A fitted model's guesses for possibly hypothetical materials (not calculations)

We ran an ML model of the study of a defect (r2SCAN+rVV10, against HSE06's band edges) on substitutional As on the Se site in Cd1 Mg2 S2 Se1 (space group Cmc2_1, #36) (remark: further charges may be stable) and found that its defect formation energy at mid-gap under the most favorable growth conditions is 1.3 eV.
When substitutional Tb on the Cu site in Cu2 Ge1 Mg1 Se4 (space group I-4, #82) is calculated with an ML model of the study of a defect (r2SCAN, against HSE06's band edges) (remark: further charges may be stable), the defect formation energy at mid-gap under the most favorable growth conditions is 2.5 eV.
We ran ML-r2SCAN with HSE06 band edges on substitutional Au on the S site in Cd1 Cu2 S2 Se2 Sn1 (space group Fmm2, #42) (growth conditions giving the lowest defect formation energy) (remark: further charges may be stable) and found that its formation energy (EF = Eg/2) is 1.3 eV.
We ran an ML model of the study of a defect (r2SCAN, against HSE06's band edges) on Li at an interstitial site in ZnO (zinc(II) oxide) (space group Fm-3m, #225) (remark: further charges may be stable) and found that its defect formation energy at mid-gap under the most favorable growth conditions is 1.3 eV.